Surrogate-model predictions

Compound & Functional & Remark & Work of separation W_sep [J/m2] \\
\hline
Sm (0001)/TiSi2 (010) (Fddd) interface & ML-r²SCAN+rVV10 & - & 2.76 \\
PdGa (100)/LaRu2 (100) interface & ML-r²SCAN+rVV10 & - & 2.78 \\
Ca (111) coating on antifluorite-type Li2O (111) & ML-r²SCAN+rVV10 & this method failed a lab check: a work of adhesion's change between two substrates & 0.36 \\
I-4 ZnAl2Te4(100) on P-1 Nb2Se9(001) & ML-r²SCAN+rVV10 & - & 0.3 \\
NaCl (100)/Cu3VS4 (100) interface & ML-r²SCAN+rVV10 & - & 0.58 \\
ScNi2 (110)/KErTe2 (10-14) interface & ML-r²SCAN+rVV10 & this method failed a lab check: work of separation & 1.55 \\
P6/mmm ScB2(11-20) on Pnma Co2Si(100) & ML-r²SCAN+rVV10 & - & 4.63 \\
TaO2 (100)/YTaO4 (001) interface & ML-r²SCAN+rVV10 & this method failed a lab check: work of separation & 1.63 \\
NiS (02-21)/Ag2SiO3 (001) interface & ML-r²SCAN+rVV10 & this method failed a lab check: work of separation & 0.99 \\
Ni3C (01-12)/FeAs2 (010) interface & ML-r²SCAN+rVV10 & this method failed a lab check: work of separation & 2.86 \\
TiAl3 (101)/SrMoO4 (101) interface & ML-r²SCAN+rVV10 & this method failed a lab check: work of separation & 1.01 \\
P63/mmc Zr(10-10) on Pnma PdGe(101) & ML-r²SCAN+rVV10 & - & 3.58 \\
K (100)/La2TiO5 (001) interface & ML-r²SCAN+rVV10 & this method failed a lab check: work of separation & 0.54 \\
hexagonal MoS2 (0001)/AlAs (111)A interface & ML-r²SCAN+rVV10 & - & 0.36 \\
Sb2Te (0001)/Ba3SnO (100) interface & ML-r²SCAN+rVV10 & - & 1.24 \\
Pt (100)/NaMgAs (101) interface & ML-r²SCAN+rVV10 & this method failed a lab check: work of separation & 2.03 \\
SiC (100) (F-43m)/GaO2H (100) interface & ML-r²SCAN+rVV10 & - & 4.46 \\
InSb (110)/BaCu2Se2 (100) interface & ML-r²SCAN+rVV10 & - & 0.73 \\
Fm-3m LaBi(100) on Pnma BaSi2O5(100) & ML-r²SCAN+rVV10 & this method failed a lab check: work of separation & 0.63 \\
LaPb3 (100)/Ti3B4 (001) interface & ML-r²SCAN+rVV10 & - & 2.1 \\
NbSi2 (0001)/MgAg (110) interface & ML-r²SCAN+rVV10 & - & 2.29 \\
NiAl (110)/BaHfN2 (001) interface & ML-r²SCAN+rVV10 & this method failed a lab check: work of separation & 1.13 \\
SnO2 (110)/Ca3PN (110) interface & ML-r²SCAN+rVV10 & - & 1.55 \\
Fm-3m Rh2P(110) on P4/mmm MnPt(001) & ML-r²SCAN+rVV10 & - & 3.69 \\